Machine-learning estimates for real and hypothetical materials.

Q: What does ML-HSE06 give for Zn₂SbH₂F₃ (space group Pmmn)?
A: The E_form is -1.32 eV atom⁻¹.

Q: What does ML-r2SCAN+rVV10 give for U₂NF (space group P6₃/mmc)?
A: The E_form is -1.92 eV atom⁻¹.

Q: What does ML-HSE06 give for Lu₂YN₃ (space group Immm)?
A: The predicted Eg is 0.97 eV.

Q: What does ML-r2SCAN+rVV10 with HSE06 band edges give for the SrMg₂As₂(0001)/RbDyO₂(0001) interface, lattice match 2 (remark: 4f levels left out)?
A: The valence band lineup (SrMg₂As₂ measured from RbDyO₂) is -1.04 eV.

Task: estimate the ML-r2SCAN+rVV10 with HSE06 band edges result for VB₂(10-12)/AlGa₃N₄(010) [wurtzite (11-20)] (remark: this method failed a lab check).
Answer: Schottky barrier Φn 1.28 eV

Q: What does ML-r²SCAN give for ErAsTe (space group Pnma) (at 300 K)?
A: The isotope-pure lattice thermal conductivity (LTC) is 4.6 W/(m·K).

Task: estimate the ML-r²SCAN result for ScTa₂NbB₄ (space group Pmm2).
Answer: G 198 GPa

Task: estimate the ML-r²SCAN result for Sr₂SiNi₂Ge (space group P2₁3).
Answer: ρ(300 K) 36.6 μΩ cm

Task: estimate the ML-r²SCAN result for Na₂WO₂F₄ (space group Cm).
Answer: compression modulus 34.2 GPa

Task: estimate the ML-r2SCAN+rVV10 with HSE06 band edges result for C2/m In2Si2O7(110) on F-43m AlAs(110).
Answer: valence band lineup (In₂Si₂O₇ measured from AlAs) -3.35 eV

Q: What does ML-r²SCAN give for amorphous La-Al-O-N (cation ratio La:Al = 72:28, N/(N+O) = 0.5) (remark: a learned potential made the glass)?
A: The low-frequency dielectric constant is 25.8.

Task: estimate the ML-r2SCAN+rVV10 result for a neutral S vacancy in Sr6Ca2As2S5 (space group R-3m) (S-rich).
Answer: formation energy E_f 5.49 eV

Task: estimate the ML-r²SCAN result for the (01-12) face of BaSrMgMoO₆ (space group R3).
Answer: surface formation energy 1.09 J m⁻²

Q: What does ML-r2SCAN+rVV10 with HSE06 band edges give for ML GeS on a Fe(100) electrode (remark: this method failed a lab check)?
A: The Schottky barrier Φn is 0.97 eV.

Task: estimate the ML-r2SCAN+rVV10 result for the neutral silver vacancy (V_Ag) in KRbIn₂Ag₆Te₃Se₄ (space group C2/m) (Ag-rich).
Answer: formation energy E_f 0.35 eV

Q: What does ML-r²SCAN give for MnHgGe2F8 (space group Imm2)?
A: The static εr is 10.2.